Learned estimates of DFT results for possibly hypothetical materials:

compound	space group	functional	vibrational contribution to the free energy at 50 K [meV per atom]
K2CN2	C2/m	ML-r²SCAN	76.8